Properties predicted by machine learning for known or invented materials (not simulated directly).

Compound & Space group & System & Functional & Remark & Formation energy with Fermi level at valence band top (charge +2) [eV] \\
\hline
Ba8In8O19 & Cm & N on O's site, in the growth that favours it most & ML-r²SCAN with HSE06 band edges & further charges may be stable & 1.61 \\
monoclinic Ba3Zn2Si4SnP10 & #15 & Si monovacancy, in the growth that favours it most & ML-r²SCAN with HSE06 band edges & further charges may be stable & 0.55 \\
Pb3PuTi2O9 & Pmm2 & Pu on Ti's site, in the growth that favours it most & ML-r²SCAN with HSE06 band edges & further charges may be stable & -0.15 \\
CuCaO2 & Pna21 & Cu vacancy, in the growth that favours it most & ML-r²SCAN with HSE06 band edges & further charges may be stable & 1.06 \\
tetragonal Ag2ZnRuSe4 & #82 & antisite Ru on the Zn sublattice, in the growth that favours it most & ML-r²SCAN with HSE06 band edges & further charges may be stable & 0.90 \\
monoclinic La4Al2O9 & #14 & La monovacancy, in the growth that favours it most & ML-r²SCAN with HSE06 band edges & further charges may be stable & 3.50 \\
tetragonal CaMg3SiN4 & #88 & Si monovacancy, in the growth that favours it most & ML-r²SCAN with HSE06 band edges & further charges may be stable & 2.95 \\
YNbO4 & C2/c & Mg on Y's site, in the growth that favours it most & ML-r²SCAN with HSE06 band edges & further charges may be stable & 0.52 \\
cubic GaSb & #216 & Ni incorporated on the Ga sublattice, in the growth that favours it most & ML-r²SCAN+rVV10 with HSE06 band edges & further charges may be stable & 2.64 \\
BaMgBiF & P4/nmm & Bi vacancy, in the growth that favours it most & ML-r²SCAN+rVV10 with HSE06 band edges & further charges may be stable & 0.35 \\
orthorhombic Al2TiO5 & #63 & Mg incorporated on the Al sublattice, in the growth that favours it most & ML-r²SCAN with HSE06 band edges & further charges may be stable & 0.90 \\
cubic CdRh2Se4 & #227 & antisite Rh on the Cd sublattice, in the growth that favours it most & ML-r²SCAN with HSE06 band edges & further charges may be stable & 0.20 \\